* RaPr$_{2}$MnS$_{5}$ in I4/mcm, calculated at 300 K: ML-r²SCAN isotopically pure lattice thermal conductivity 1.3 W/(m K)
* BaSrCoWO6 in R3m, neutral Sr vacancy, Sr-rich: ML-r2SCAN+U formation energy 7.8 eV
* Al$_{0.8125}$Ga$_{0.1875}$As/AlAs heterojunction, (001) orientation, at the in-plane lattice constant of In$_{0.75}$Al$_{0.25}$As: ML-HSE06 + SOC (remark: this method failed a lab check) hole barrier from the first layer into the second 0.1 eV
* tetragonal Hf$_{2}$Si(101)/cubic InP(100): ML-r2SCAN+rVV10 (remark: this method failed a lab check) work of separation 2.8 J/m²
* Mg$_{2}$InPN$_{4}$ in Pmn2$_{1}$: ML-r²SCAN mean lattice thermal conductivity with one isotope of each element at 300 K by the Boltzmann equation in r2SCAN 32 W/(m K)
* (B,Bi)O$_{x}$-inserted amorphous SiO$_{2}$/HfO$_{2}$ (inserted cations: 50% B, 50% Bi): ML-r²SCAN (remark: a learned potential made the glass; this method failed a lab check; the HfO2 is largely crystalline) threshold shift -0.60 V
* Al$_{0.125}$Ga$_{0.875}$P$_{0.5625}$Sb$_{0.4375}$/Al$_{0.1875}$Ga$_{0.8125}$As$_{0.5625}$Sb$_{0.4375}$ heterojunction, (110) orientation, at the in-plane lattice constant of InP: ML-HSE06 + SOC (remark: this method failed a lab check) electron barrier from the first layer into the second -0.1 eV
* W$_{3}$Si$_{2}$ in P2$_{1}$/m, (001) surface: ML-r²SCAN surface energy 2.3 J/m²
* Ac6Zn7 in R-3m: ML-r²SCAN plasma energy in r2SCAN 3.0 eV
* zinc-blende cobalt monoselenide, (110) surface: ML-r²SCAN ionization potential 5.5 eV
* YIn$_{4}$Si$_{2}$Tc$_{2}$C in P-42m: ML-r²SCAN formation energy -0.2 eV per atom
* GaPt$_{3}$ in Pmmn: ML-r²SCAN plasma frequency 4.1 eV
* Ra$_{2}$AmTaO$_{6}$ in P2$_{1}$/c: ML-HSE06 estimated band gap 2.9 eV
* Tl$_{3}$MnF$_{7}$ in P4/mbm: ML-r2SCAN+U and HSE06 static dielectric constant 19
* HgNa$_{2}$NiO$_{3}$ in Pmmn, (010) surface, from the bulk band edges: ML-r²SCAN ionization potential 4.2 eV
* aluminum fluoride oxide (AlOF) in P4/nmm: ML-HSE06 electronic permittivity 2.4
* Hf2MoReC4 in Amm2: ML-PBEsol shear modulus 189 GPa
* Zn$_{0.6875}$Mg$_{0.3125}$S$_{0.625}$Te$_{0.375}$/In$_{0.8125}$Ga$_{0.1875}$P heterojunction, (001) orientation, at the in-plane lattice constant of GaAs: ML-HSE06 + SOC (remark: this method failed a lab check) electron barrier from the first layer into the second -0.5 eV
* TmSc$_{2}$N$_{3}$ in Immm: ML-r²SCAN electronic permittivity 10
* Nb$_{6}$In$_{4}$CO$_{17}$ in Pc: ML-HSE06 electronic permittivity 5.9
* Pd$_{2}$PtB in Imm2: ML-r2SCAN, quasi-harmonic to first order mean linear thermal expansion at 300 K by r2SCAN 10 10⁻⁶/K
* In$_{0.8125}$Ga$_{0.1875}$As/In$_{0.25}$Al$_{0.75}$As$_{0.875}$Sb$_{0.125}$ heterojunction, (001) orientation, at the in-plane lattice constant of GaAs: ML-HSE06 + SOC (remark: this method failed a lab check) electron barrier from the first layer into the second 0.8 eV
* BaLi$_{2}$SnS$_{4}$ in P3$_{1}$21, neutral V$_\text{Li}$ defect, in the lithium-rich limit: ML-r²SCAN formation energy 3.7 eV
* FrLiF$_{2}$ in I4/mcm: ML-r²SCAN estimated band gap 6.3 eV
* ZnAuGaS$_{3}$ in Cm, V$_\text{Au}$ defect, growth conditions giving the lowest defect formation energy: ML-r2SCAN+rVV10 with HSE06 band edges (remark: further charges may be stable) formation energy with Fermi level in mid gap -0.3 eV
* Rh2Pt8Sb in C2/m, (11-1) surface: ML-LDA work function 5.4 eV
* amorphous Ti$_{0.35}$Ta$_{0.25}$Zr$_{0.24}$Hf$_{0.16}$O$_{2.125}$: ML-r²SCAN (remark: a learned potential made the glass) static dielectric constant 23
* Pa14Bi10Te42S5 in R-3m, (10-14) surface: ML-r2SCAN+rVV10 surface energy 0.5 J/m²
* Li$_{2}$Mg$_{15}$V$_{2}$Si$_{4}$O$_{26}$ in P-1: ML-r²SCAN hole mass 30 m_e
* Sm$_{3}$O in P-31m, (2-1-12) surface: ML-r²SCAN work function 2.9 eV
* CrSbF$_{8}$ in P2$_{1}$/c: ML-r2SCAN+U formation energy -2.7 eV per atom
* amorphous SiMgO$_{x}$N$_{y}$ (Si:Mg = 87:13, O:N = 95:5): an ML model of a learned potential density 2.3 g/cm³